# Learned estimates of DFT results (not simulated directly)

ML-r2SCAN run on Ce2AsO2 (P-3m1) finished: magnitude of the spin polarisation P at the Fermi energy = 74.8 %
ML-r2SCAN run on SrSi₄O₉ (C2, monoclinic), at 300 K finished: τ_median of heat-conducting phonons = 4.13 ps
ML-r2SCAN run on InBa₂BO₅ (P6₃/mmc, hexagonal) finished: electron effective mass in the ab plane = 0.46 mₑ
ML-r2SCAN+U and HSE06 run on MnHf₉O₂₀ (P1, triclinic) finished: maximum shear piezoelectric coefficient d = 9.2 pC/N
ML-r2SCAN run on Ca6Mn2Al3Te9Pt25 (P4/mmm) finished: universal anisotropy index A^U = 0.38
ML-r2SCAN run on NaN (I4₁/amd, tetragonal) finished: elastic tensor component C66 = 23.0 GPa
ML-r2SCAN+rVV10 run on CaAl2Se4 (P4/nbm) finished: mean vibrational frequency = 191 cm^-1
ML-r2SCAN+rVV10 run on ordered Cs₀.₅Na₀.₅SnAs (P3m1, trigonal) finished: heat of formation with spin-orbit effects included = -0.46 eV/atom